About these data: all values are estimated by a machine-learned model of the named method and are neither calculated nor measured. Some random noise has been added.

Within the ML-HSE06 approximation, the complex binding energy (neutral pair from neutral constituents, > 0 is attractive) for Ag on Cd's site next to Ga on Cd's site in zinc-blende CdTe (F-43m) takes the value about 1.7 eV.
The work of separation (relaxed, with the impurity staying on whichever surface gives the lower energy) for the In (101)/fluorite-structured NiSi2 (110) interface after the addition of 6.8 S atoms per square nanometre (remark: this method has passed no lab check, and failed one on pairs that react), according to ML-r2SCAN+rVV10, is 0.8 J/m2.
The ML-r2SCAN+rVV10 value of the work of separation after relaxation for anti-rutile-structured Ti2N (101) covered first with 5.3e14 atoms/cm² of H and then with Ag (111) (remark: this method has passed no lab check, and failed one on pairs that react) is about 1.6 J/m2.
Modelling C on Zr's site next to interstitial B in ZrSiO4 (I41/amd) with ML-HSE06, one finds that the binding energy (positive if they attract) (between neutral defects) is 5.19 eV.
